Estimates, from a fitted model

SmP2Rh2 is known to have a room-temperature ML-estimated average volume per atom of 15.9 Å³. Mg₆RuBi₂ is known to have a room-temperature ML-estimated total thermal conductivity of 4.60 W/(m K). MnO₃As is known to have a room-temperature ML-estimated highest phonon frequency of 804 cm^-1. NH4P4O6Br is known to have a room-temperature ML-estimated bulk modulus B of 24 GPa. Gd₃CoInS₇ (P6₃) is known to have a room-temperature ML-estimated lattice constant of 9.54 Å. BaCaCO₃F₂ is known to have a room-temperature ML-estimated average volume per atom of 13.5 Å³. NaInS₁.₇₈Se₀.₂₂ is known to have a room-temperature ML-estimated band gap of 2.7 electron-volts. AlS is known to have a room-temperature ML-estimated direct gap of 3.48 eV. LaAl₂₀Pt₂ is known to have a room-temperature ML-estimated Debye characteristic temperature of 368 K. RbAgSe is known to have a room-temperature ML-estimated total thermal conductivity of 1.32 W/(m K). LaInS₃ is known to have a room-temperature ML-estimated band gap of 2.4 electron-volts. TiSnAs is known to have a room-temperature ML-estimated average volume per atom of 19.1 Å³. Al2.397Mn0.5762Ga0.0118O4 is known to have a room-temperature ML-estimated coefficient of thermal expansion of 6.5 10⁻⁶ K⁻¹. Na3Mn3YV3O15 is known to have a room-temperature ML-estimated average volume per atom of 14.7 Å³. Al₂Na₂Bi₂S₃Cl₈ is known to have a room-temperature ML-estimated band gap of 2.5 electron-volts. PrTlAg₂Se₃ (Pnma) is known to have a room-temperature ML-estimated total thermal conductivity of 0.282 W/(m K).